None of the values below was calculated or measured; each is a machine-learned estimate of what the named method would yield. Some random noise has been added.

System: the N_O substitutional defect immediately neighbouring Sc substituting for Si in zircon, ZrSiO4 (remark: all defects neutral); functional: estimated HSE06; defect-defect binding energy: 0.3 eV.
The binding energy that estimated HSE06 assigns to an interstitial C atom with the O monovacancy as its nearest neighbour in SrTiO3 (remark: all defects neutral) is 4.0 eV.
Estimated HSE06 defect-pair binding energy for the Ba_Zn substitutional defect directly beside a vacancy left by a missing Zn atom in zinc-blende ZnSe (remark: all defects neutral): 1.12 eV.
Checked the estimated HSE06 pair binding energy (neutral charge states, negative if unbound) for TiO2 (P42/mnm) containing a single O interstitial and a single Te atom replacing O as nearest neighbours and got about 2.0 eV.
In the case of the Fe_i defect adjacent to Al at a site normally held by Ga in In0.5Ga0.5As, with In and Ga in alternate (001) planes (the real alloy is mostly random), the neutral-pair binding energy (positive when the pair is more stable than its separate neutral parts) from estimated HSE06 is about 0.5 eV.
Using estimated HSE06, we find that the pairwise binding energy for the 1NN complex of the Ca_In substitutional defect with Be at a site normally held by In in In2O3 (remark: all defects neutral) is -0.2 eV.
The value we adopt for the estimated HSE06 neutral binding energy (referenced to the two isolated neutral defects, positive if pairing is favoured) of Cu at an interstitial site directly beside Sb substituting for O in CeO2 is 1.24 eV.
[estimated HSE06] The binding energy for fluorite CaF2 with Li at an interstitial site sitting right next to an extra C atom between lattice sites (remark: all defects neutral) is about 4.3 eV.
For a system consisting of one S atom in place of a host C atom immediately neighbouring S substituting for C in 3C-SiC, the estimated HSE06 binding energy (energy released when two neutral defects form a neutral pair) is 0.5 eV.
For reference, the estimated HSE06 binding energy (cost of moving the two defects far apart, all species neutral) for the first-neighbour pair formed by Nb at a site normally held by N and an interstitial Co atom in Si2N2O (Cmc21) is 1.0 eV.
The estimated HSE06 result for the pair binding strength (energy by which the neutral pair lies below its separate neutral constituents) of a single Pd atom replacing Ce as a nearest neighbour of a single F atom replacing O in CeO2 (Fm-3m) is 1.6 eV.
Based on estimated HSE06, the binding energy (neutral pair relative to its separate neutral parts, positive if bound) for the nearest-neighbour pair of substitutional Se on the Sb site and Te substituting for Sb in zinc-blende GaSb is estimated at 0.5 eV.
The binding energy (separated minus paired, all defects neutral) obtained with estimated HSE06 for monolayer WSe2 containing a single Na adatom and a single H adatom as nearest neighbours is 1.18 eV.
The neutral-state binding energy that estimated HSE06 assigns to the first-neighbour pair formed by the O_i defect and a single Bi atom replacing O in CeO2 is 3.7 eV.
